We used a machine-learned model to estimate what the named method would give for every value below; these are not calculations or measurements. Some random noise has been added.

We consider germanium with one Au atom in an interstitial position sitting right next to P occupying one Ge site, for which the ML-predicted HSE06 defect-pair binding energy (all species neutral, positive for attraction) is 0.9 eV.
Entry for a vacancy whose nearest neighbours include one Sn and two P in Ge (Fd-3m): ML-predicted HSE06 total neutral-cluster binding energy = 3.1 eV.
Modelling the O interstitial added to the vacancy-centred Si4V cluster in germanium with ML-predicted HSE06, one finds that the neutral-interstitial binding energy is 2.9 eV.
We report the ML-predicted HSE06 pair binding energy (neutral charge states, negative if unbound) for the nearest-neighbour pair of substitutional S on the Si site and Zn at a site normally held by Si in silicon as 2.8 eV.
The pair binding energy obtained with ML-predicted HSE06 for the Li-on-Si substitution next to the Be-on-Si substitution in SiGe, ordered as zinc blende (the real alloy is random) (remark: all defects neutral) is 0.9 eV.
Q: What is the ML-predicted HSE06 stepwise interstitial binding energy for the vacancy-dopant cluster BV in silicon with Hf at an interstitial site attached (remark: all defects neutral)? A: 4.3 eV.
Q: What is the ML-predicted HSE06 attachment energy (one extra neutral interstitial joining a neutral cluster, positive if bound) for an interstitial Ta atom bound to a vacancy with four Zn on neighbouring lattice sites in germanium? A: 2.6 eV.
For the neutral-pair binding energy of the first-neighbour pair formed by As on the Si sublattice and an extra Cu atom between lattice sites in SiGe, ML-predicted HSE06 yields 0.2 eV.
The ML-predicted HSE06 functional places the defect-pair binding energy for a defect pair in Si (Fd-3m) with one W atom in place of a host Si atom next to one Cl atom in an interstitial position (remark: all defects neutral) at 0.12 eV.
The short answer is that the ML-predicted HSE06 trapping energy (energy released when the neutral cluster binds one more neutral interstitial) for an interstitial Al atom held at a vacancy decorated with four Se on adjacent substitutional sites in Ge (Fd-3m) is 1.7 eV.
Density functional theory with ML-predicted HSE06 puts the incremental interstitial binding energy for the O interstitial held at the vacancy-dopant cluster C2V in germanium (remark: all defects neutral) at 2.3 eV.
The ML-predicted HSE06 result for the pair binding energy (neutral charge states, negative if unbound) of substitutional Ti in the first coordination shell of interstitial H in silicon is 1.48 eV.
The ML-predicted HSE06 value of the pairwise binding energy for the 1NN complex of the B_Si substitutional defect with substitutional Ba in Si (Fd-3m) (remark: all defects neutral) is 1.4 eV.
